Neural-network predictions for materials that may not exist (not calculations).

Au3NiO6 (C2/c, monoclinic) by ML-r²SCAN+U and PBEsol+U => ε_inf 10.1
AlMg3F9 (Pnma, orthorhombic) by ML-DFT-HSE06 => ε_inf 1.89